Estimates from a network trained on simulations (not simulated directly)

ML-DFT-HSE06 predicts that GeAsPO7 (P1) has an optical permittivity ε_opt of 2.9.